These calculated values have been blurred a little, so none is exact.

Next is a substitutional Mn impurity (Ga or In site) at the In₀.₅Ga₀.₅As/InP(001) interface (1.43 × 10¹⁴ atoms per square centimeter), where approximate r2SCAN puts the site energy when replacing indium in the interior of In₀.₅Ga₀.₅As, with the main interface site taken as zero at about 0.09 eV.
In this work, the trap level E_t − E_v (−1/−2) for Hf on Al's site next to Zn on Al's site in wurtzite AlN (P63mc) (remark: at or just beyond a band edge in HSE06) at the approximate HSE06 level is 5.6 eV.
For Arᵢ diffusion in ordered crystalline indium gallium zinc oxide (P2/m, neutral charge state), the upper bound on the 3D migration barrier at the approximate r2SCAN level of theory is 3.63 eV.
Q: What is the approximate r²SCAN (Ansatz, on VASP's structure) change in electron Schottky barrier height for substitutional Al on Si site 5 (1 Ti and 4 Si neighbours) in plane 1 of the a-Ti₀.₅₀Si₀.₅₀/Si contact (wide sample 6)? A: -0.02 eV.
In this work, the n-type SBH for Ca(100) (Fm3̄m) on top of MgRh₂O₄(100) (Fd3̄m) (remark: this method failed a lab check: a barrier's change between two metals on one substrate) at the approximate r²SCAN+rVV10 with HSE06 band edges level is about 1.80 eV.
For O dissolved in Co at 750 K, the approximate r2SCAN segregation free energy at grain boundaries (ΔF_seg) is -0.7 eV.
The approximate HSE06 data give the trap level E_t − E_v (+1/0) for La on Hf's site next to Ta on Hf's site in HfO2 (Pca21) as about 0.2 eV.
As for Zr3In on AlAs(001) (remark: this method failed its lab check), the n-type SBH with approximate r²SCAN with HSE06 band edges comes out at about 0.48 eV.
Within the approximate HSE06 approximation, the metastable trap depth E_c − E_t (+1/0) for the (N_O–Mg_Zn) defect complex in B4 zinc monoxide takes the value 2.1 eV.
The approximate r²SCAN with HSE06 band edges functional places the n-type SBH for ScGa₂ deposited on 3C-SiC(110) (remark: this method failed its lab check) at about 0.4 eV.
For N on O's site next to a vacancy of O in MgO (Fm-3m) (remark: N_O–v_O(+5) may not be converged), we find the approximate r2SCAN metastable trap level E_t − E_v (+5/+4) to be -1.38 eV.
Based on approximate r2SCAN, the E_a for diffusion for copper-vacancy-assisted migration of copper-site ruthenium in fcc copper (Fm3̄m) is estimated at about 2.67 eV.
